Properties predicted by machine learning for known or invented materials

Task: estimate the ML-r2SCAN result for the (100) surface of CsH (space group Fm-3m).
Answer: ionization potential 3.4 eV

Q: What does ML-r²SCAN+rVV10 with HSE06 band edges give for SiO$_{2}$ (101) (α-cristobalite structure) with a Bi (0001) overlayer?
A: The electron injection barrier is 3.5 eV.